ML estimates for possibly hypothetical materials (not first-principles results):

ML-r2SCAN+rVV10 gives the Nb-terminated NbB2 (0001) (aluminium diboride type)/CuAu (101) interface (remark: this method failed a lab check) an interface separation energy of 4.06 J m⁻².
ML-r2SCAN+rVV10 gives amorphous Fe56B44 oxynitride with 15% N (remark: a learned potential made the glass) an E_form of -1.99 eV/atom.
ML-r2SCAN+rVV10 gives an AgSb5Te2(01-18) slab in #166 a surface energy of 0.46 J m⁻².
ML-r2SCAN meta-GGA predicts that Ta6TiPtS14 in I41/amd has an enthalpy of formation of -1.16 eV/atom.
an ML model of the study of adsorption in HSE06 (starting from r2SCAN's structures) gives a Zr2ScAs3(20-1) slab in #12 an adsorption energy E_ads of H at the HSE06 level of 0.24 eV.
ML-r2SCAN+rVV10 gives Sr5P3H in P63/mcm an electron effective mass of 1.08 m0.
ML-r2SCAN meta-GGA gives NiCo6As4 in #187 a shear modulus of elasticity of 66 GPa.
ML-r2SCAN meta-GGA gives CuPd in #129 a shear modulus of elasticity of 52 GPa.